Predictions of a model fitted to DFT for real and hypothetical materials.

[ML-DFT-r2SCAN] Mg₄CuAg (I422): free-carrier plasma frequency = 6.77 eV
[ML-DFT-r2SCAN] LiMg4Ta3Pt3 (Pm), (110) surface: work function = 3.58 eV
[ML-DFT-r2SCAN] Cu₂MnSiS₄ (I4̄2m): electronic contribution to the dielectric constant = 6.82
[ML-DFT-r2SCAN] YPd₂Mg₅ (Immm): formation energy per atom = -0.46 eV per atom
[ML-DFT-r2SCAN] amorphous Hf55Al22Zr23 oxide (remark: a learned potential made the glass): static relative permittivity = 18.2
[ML-DFT-HSE06] orthorhombic ZnAs, point defect C_As (remark: further charges may be stable): acceptor ionization energy (0/1-) = 0.00 eV
[ML-r2SCAN+rVV10 with HSE06 band edges] ML BiOBr on a Tl (101̄0) electrode (remark: this method failed a lab check): electron injection barrier = -0.48 eV
[an ML model of the study of a defect (r2SCAN, against HSE06's band edges)] IrAsP (P21/c), interstitial H (remark: further charges may be stable): defect formation energy for a midgap Fermi level, minimized over the allowed atomic chemical potentials = 1.88 eV
[ML-r2SCAN+rVV10] amorphous 46.5Al₂O₃·28.9Ta₂O₅·24.6SiO₂ (remark: a learned potential made the glass): formation energy per atom (E_form) = -3.09 eV per atom
[ML-r2SCAN with HSE06 band edges] Na2VO2(AsO4) (P-1), interstitial O (remark: further charges may be stable): acceptor ionization energy (0/1-) = 2.92 eV
[ML-r2SCAN+rVV10] amorphous 25.6Ta₂O₅·45HfO₂·19.4Al₂O₃·10.1Nb₂O₅ (remark: a learned potential made the glass): formation energy per atom (E_form) = -3.24 eV per atom
[ML-DFT-r2SCAN] Ru (P6₃/mmc), dilute solid solution of gallium: enthalpy of solution from the pure element = -0.06 eV
[ML-DFT-r2SCAN] NaEu₃Ti₄O₁₂ (Pm): free-carrier plasma frequency = 0.72 eV
[ML-r2SCAN+rVV10 with HSE06 band edges] BeTe (110) [F4̄3m]/BeO (101̄0) [P6₃mc], lattice match 2: hole barrier from BeTe into BeO = 3.91 eV
[ML-DFT-r2SCAN] PtInGa (F4̄3m), (210) face: surface energy per unit area = 1.03 J m⁻²
[ML-r2SCAN+rVV10] ML WSi₂N₄ on a Td-MoTe₂ electrode: unrelaxed work of separation W_sep = 0.27 J m⁻²
[ML-DFT-r2SCAN] CaGe(PO₄)₂ (C2/m), (100) face, from the bulk band edges: ionization energy = 9.57 eV
[ML-r2SCAN with HSE06's shift] amorphous W25Te30Se45 (remark: a learned potential made the glass; this method failed a lab check): predicted Eg (Tauc) = 1.38 eV
[ML-DFT-r2SCAN] AlFeZn (Fmmm), (110) face: work function = 4.33 eV
[ML-r2SCAN+rVV10] Ba₂GaN (Pnma): formation energy per atom = -0.60 eV per atom
[ML-r2SCAN+rVV10] Zn₄CuSb₃ (C2/m): formation energy per atom = 0.03 eV per atom
[ML-DFT-HSE06] Ba₂₀H₂₄Mo₂N₂O₈ (P1̄): predicted E_gap = 2.23 eV
[ML-r2SCAN+rVV10] La₃NiO₄ (P3̄m1): K0 = 123 GPa
[ML-r2SCAN+rVV10 with HSE06 band edges] ML antimonene on a TaN (110) electrode (remark: this method failed a lab check): electron injection barrier = 0.89 eV